an ML model of an optimally tuned hybrid with spin-orbit coupling predicts that monoclinic CuGaGeS4 in #15 has a predicted band gap Eg of 2.63 eV.

ML-DFT-HSE06 predicts that Y3ScSb2 in Ibam has a predicted band gap Eg of 0.00 eV.

ML-DFT-HSE06 gives tetragonal Th4Fe6Cu15Se21 in #107 a predicted band gap Eg of 0.62 eV.

ML-DFT-HSE06 gives triclinic BBi12Er11O36 in #1 (remark: 4f levels left out) a predicted band gap Eg of 3.33 eV.

ML-DD-r2SCANH predicts that monoclinic SrTiGe2O7 in #5 has a predicted band gap Eg of 6.09 eV.

ML-DFT-HSE06 predicts that monoclinic Th5SiSe5 in #12 has a predicted band gap Eg of 0.00 eV.

ML-DFT-HSE06 gives Fr6Rb2Tl2I3Br11 in Fdd2 a predicted band gap Eg of 2.32 eV.

ML-HSE06+D3 gives orthorhombic (CH3NH3)2ICl4 in #64 a predicted band gap Eg of 2.92 eV.

ML-DFT-HSE06 gives tetragonal LaNiB in #129 a predicted band gap Eg of 0.00 eV.

ML-DFT-HSE06 predicts that monoclinic Rb3HgF6 in #14 has a predicted band gap Eg of 1.53 eV.

ML-DFT-HSE06 gives orthorhombic ordered NaMg0.5Zn0.5Sb in #72 a predicted band gap Eg of 0.94 eV.

ML-DFT-HSE06 gives tetragonal HfTa4 in #124 a predicted band gap Eg of 0.00 eV.